Surrogate-model predictions for possibly hypothetical materials (not first-principles results).

When Ba₂O₆UZn (P2₁/c, #14) is calculated with ML-r2SCAN+rVV10, the hole mass is 1.78 m_e.

When Pt₂Ga₃ in contact with c-BN(001) is calculated with ML-r2SCAN, the interface energy is 4.42 J/m².

We ran ML-r2SCAN on Ag₂Au₃In (Cmmm, #65) and found that its estimated band gap is 0.00 eV.

When Fm-3m YSe(100) on Pm-3m BaSnO3(100), fit 2 is calculated with ML-r2SCAN+rVV10 with HSE06 band edges (remark: this method failed a lab check), the electron barrier is -0.89 eV.

We ran ML-r2SCAN on BiRhSbO6 (P-31c) and found that its estimated band gap is 0.00 eV.

When a K₂HgO₂(001)/ZnTe(100) junction is calculated with ML-r2SCAN+rVV10 (remark: this method failed a lab check), the work of separation is 0.53 J/m².

We ran ML-r2SCAN with HSE06 band edges on the F_O defect in Ba₃O₈V₂ (R3̄m, #166) (remark: further charges may be stable) and found that its transition level above valence band (+1/0) is 3.76 eV.

When the MoS₂ monolayer/TiS₂ interface is calculated with ML-r2SCAN+rVV10, the unrelaxed work of separation is 0.28 J/m².

We ran ML-r2SCAN on Ta₀.₈₁Y₀.₁₉O₁.₂₂₈N₀.₇₂₁ glass (remark: a learned potential made the glass) and found that its estimated gap with tail states is 2.60 eV.

When Ga₂K₄O₇ (C2, #5) is calculated with ML-HSE06, the electronic permittivity is 2.47.

We ran ML-PBEsol with spin–orbit coupling on Ga₂LaRu₂Y (P3̄m1, #164) and found that its phonon-limited resistivity at 300 K is 59 μΩ cm.

When a dilute Pd solute in Cu (Fm3̄m, #225) is calculated with ML-r2SCAN, the heat of solution from its element is -0.33 eV.

We ran ML-r2SCAN+rVV10 on a (001)-oriented surface of Ga₂KRh (P4/nmm, #129) and found that its work function is 2.34 eV.

We ran ML-r2SCAN+rVV10 on CuNaOSe₂Si (Imm2, #44) and found that its energy of formation is -1.17 eV/atom.

We ran ML-r2SCAN on 77.3HfO₂–13.6Lu₂O₃–9.1SiO₂ glass (mol%) (remark: a learned potential made the glass) and found that its static dielectric constant is 16.6.

When the (100) surface of Yb4Zr3O12 (Cmc21) (from the bulk band edges) is calculated with ML-r2SCAN, the ionization energy is 5.58 eV.